Estimated by a model fitted to DFT

* Pm-3m TmIn3 (100) grown on I4/mcm Zr2Ni (110): surrogate r2SCAN+rVV10 work of separation 3.02 J/m²
* P6_3/mmc WB2 (10-12) grown on Fm-3m Cu (110): surrogate r2SCAN+rVV10 work of separation 3.34 J/m²
* Fddd RuAl2 (001) grown on F-43m ZnSe (111)A: surrogate r2SCAN+rVV10 work of separation 1.16 J/m²
* I-43d Y2C3 (110) grown on C2/c ZrMo2O8 (001): surrogate r2SCAN+rVV10 (remark: this method failed a lab check: work of separation) work of separation 2.88 J/m²
* In (101) on top of MoSi2 (110): surrogate r2SCAN+rVV10 (remark: this method has passed no lab check, and failed one on pairs that react) work of separation 1.64 J/m²
* Ru(0001) on Si-ended CoSi(111) (FeSi structure): surrogate r2SCAN+rVV10 (remark: this method has passed no lab check, and failed one on pairs that react) work of separation 4.35 J/m²
* P-3m1 Sc2C (10-10) grown on Ibam Ba2ZnBi2 (110): surrogate r2SCAN+rVV10 (remark: this method failed a lab check: work of separation) work of separation 1.09 J/m²
* C2/m Ni3Sn4 (001) grown on P6_3/mmc Tl (0001): surrogate r2SCAN+rVV10 work of separation 1.25 J/m²
* P42/mmc PtS(101) on I4/mcm KInTe2(110): surrogate r2SCAN+rVV10 work of separation 0.97 J/m²
* TiN(001) on LaOBr(001) (matlockite structure): surrogate r2SCAN+rVV10 (remark: this method failed a lab check: a work of adhesion's change between two substrates) work of separation 0.43 J/m²
* Fm-3m ScAs (100) grown on P-62m CaP (10-10): surrogate r2SCAN+rVV10 (remark: this method failed a lab check: work of separation) work of separation 1.2 J/m²
* Cmcm TiSi2 (010) grown on I4/mcm Mo5Si3 (100): surrogate r2SCAN+rVV10 work of separation 5.09 J/m²
* Im-3m K (110) grown on R-3m PdCoO2 (01-12): surrogate r2SCAN+rVV10 work of separation 1.23 J/m²
* P-31m Ta2N (10-10) grown on R-3m RbDyS2 (10-14): surrogate r2SCAN+rVV10 (remark: this method failed a lab check: work of separation) work of separation 1.65 J/m²
* F-43m InSb(110) on Fddd Sc2Se3(001): surrogate r2SCAN+rVV10 work of separation 0.41 J/m²
* Pm-3m HoHg (100) grown on I4/mmm TiAl3 (112): surrogate r2SCAN+rVV10 work of separation 2.61 J/m²
* C2/m CuAl(001) on Fm-3m AgCl(100): surrogate r2SCAN+rVV10 (remark: this method failed a lab check: work of separation) work of separation 1.54 J/m²
* I4_1/amd MoB (001) grown on Pm-3m LaPd3 (100): surrogate r2SCAN+rVV10 work of separation 3.5 J/m²
* Fm-3m Rh (111) grown on I4_1/a BaWO4 (001): surrogate r2SCAN+rVV10 (remark: this method failed a lab check: work of separation) work of separation 0.86 J/m²
* Pm-3m MgAg (100) grown on I4/mmm In (001): surrogate r2SCAN+rVV10 work of separation 1.85 J/m²
* Pm-3m BaMoO3 (110) grown on P6_3/mcm Zr5Ge3 (10-10): surrogate r2SCAN+rVV10 work of separation 2.75 J/m²
* Pm-3m Pd3Sn (110) grown on C2/m TiO (201): surrogate r2SCAN+rVV10 work of separation 2.96 J/m²
* I4/mmm VNi3 (001) grown on P6_422 TaSi2 (10-10): surrogate r2SCAN+rVV10 work of separation 4.27 J/m²
* Fd-3m LaNi2(110) on Pm-3m NdZn(110): surrogate r2SCAN+rVV10 work of separation 2.54 J/m²